Wherever a method is named below, the value is a machine-learned estimate of what it would give, not a calculation or measurement. Some random noise has been added.

Using ML-predicted r2SCAN, we find that the dopant segregation energy (best interface site relative to the semiconductor interior, negative if the interface is preferred) for the Al-on-Ge substitution sitting between the NbSi2 (CrSi2 type) film and the Ge(110) surface (remark: an idealized interface) is about -0.21 eV.
Next is the Ru(0001)/corundum-type In2O3(0001) stack with an amount of Mn equivalent to 3/4 ML between the layers (remark: not checked against measurements), where ML-predicted r2SCAN puts the work of separation at 3.57 J/m².
Using ML-predicted r2SCAN+rVV10, we find that the relaxed work of adhesion for the Cu(111)/calcium hexaboride-type YB6(111) interface after the addition of an amount of N equivalent to 0.38 ML (remark: this method has passed no lab check, and failed one on pairs that react) is about 1.43 J/m².
The work of separation (relaxed separated slabs minus the joined interface, per unit area, with the impurity on its preferred side) obtained with ML-predicted r2SCAN+rVV10 for the Hf(0001)/polar orthorhombic hafnia-type ZrO2(210) junction incorporating 3.4 atoms/nm² of Cl (remark: this method failed a lab check: a work of adhesion's change between two substrates) is about 1.1 J/m².
The ML-predicted r2SCAN data give the interface segregation energy for Be at a site normally held by Si at the interface that Si(001) forms with Y5Sn3 (remark: an idealized interface) as -1.8 eV.
ML-predicted HSE06 predicts the neutral-pair binding energy for a single Pd interstitial paired with Ca occupying one W site at nearest-neighbour distance in bulk 2H-WSe2 to be 1.9 eV.
Next is Pd(001) on ZrO2(101) (tetragonal zirconia structure) with 1.08 ML of B between them (remark: not checked against measurements), where ML-predicted r2SCAN puts the work of separation (relaxed, with the impurity staying on whichever surface gives the lower energy) at about 0.88 J/m².
For the pair binding energy of a defect pair in CeO2 with vanadium on the Ce sublattice next to Cu substituting for Ce (remark: all defects neutral), ML-predicted HSE06 yields 3.3 eV.
ML-predicted HSE06 puts the binding energy of the added interstitial for the dopant-decorated vacancy BiV in Ge after capturing Ag at an interstitial site (remark: all defects neutral) at 2.76 eV.
